{"compound": "amorphous Si68La26Sr6 oxynitride with 34% N", "method": "ML-r²SCAN", "remark": "a learned potential made the glass", "formation energy [eV/atom]": -2.49}
{"compound": "In0.25Ga0.75As0.3125Sb0.6875/Al0.625Ga0.375As0.625Sb0.375 on InAs(110)", "method": "ML-HSE06+SOC", "remark": "this method failed a lab check", "Ev(first layer) - Ev(second layer) [eV]": 0.33}